Estimated by a model fitted to DFT

With ML-estimated r²SCAN+rVV10, we obtain for LiZn(111) covered by ZrB2(11-20) an interfacial work of separation of 2.7 J/m^2.

With ML-estimated r²SCAN+rVV10, we obtain for Cmcm ZrSi2(010) on Pm-3m Sc3InN(110) an interfacial work of separation of 2.7 J/m^2.

With ML-estimated r²SCAN+rVV10, we obtain for RbSmS2(0001) covered by Y3Ge4(001) (remark: this method failed a lab check: work of separation) an interfacial work of separation of 0.3 J/m^2.

With ML-estimated r²SCAN+rVV10, we obtain for F-43m ZnS(100) on Fm-3m BaF2(111) an interfacial work of separation of 0.5 J/m^2.

With ML-estimated r²SCAN+rVV10, we obtain for Fm-3m PbSe(100) on I4/mcm Ba3TiS5(001) an interfacial work of separation of 0.7 J/m^2.

With ML-estimated r²SCAN+rVV10, we obtain for SbI3(0001) covered by LiGa(111) (remark: this method failed a lab check: work of separation) an interfacial work of separation of 0.6 J/m^2.

With ML-estimated r²SCAN+rVV10, we obtain for I4/mmm Pt2Si(100) on R-3m PtCoO2(01-12) an interfacial work of separation of 2.1 J/m^2.

With ML-estimated r²SCAN+rVV10, we obtain for TiN(100) covered by PtSb(10-10) an interfacial work of separation of 0.9 J/m^2.

Calculations on Te4O9(0001) covered by ZrNi3(0001) with ML-estimated r²SCAN+rVV10 (remark: this method failed a lab check: work of separation) yield an interfacial work of separation of 2.4 J/m^2.

With ML-estimated r²SCAN+rVV10, we obtain for hexagonal NbN(10-11) covered by CoSi2(110) an interfacial work of separation of 3.7 J/m^2.

Calculations on RbSmS2(0001) covered by Fe(110) with ML-estimated r²SCAN+rVV10 (remark: this method failed a lab check: work of separation) yield an interfacial work of separation of 0.4 J/m^2.

Calculations on Na2S(111) covered by cubic GaN(110) with ML-estimated r²SCAN+rVV10 yield an interfacial work of separation of 0.6 J/m^2.

With ML-estimated r²SCAN+rVV10, we obtain for MgAg(110) covered by Pd20Te7(11-20) an interfacial work of separation of 2.3 J/m^2.

Calculations on CuPd(110) in contact with PtSi(111) with ML-estimated r²SCAN+rVV10 (remark: this method has passed no lab check, and failed one on pairs that react) yield an interfacial work of separation of 3.2 J/m^2.

With ML-estimated r²SCAN+rVV10, we obtain for R-3m Sr3P2O8(0001) on R-3m Ba2PCl(01-12) an interfacial work of separation of 0.7 J/m^2.

Calculations on CoAl(110) in contact with AlF3(11−20) with ML-estimated r²SCAN+rVV10 (remark: this method failed a lab check: a work of adhesion's change between two substrates) yield an interfacial work of separation of 0.5 J/m^2.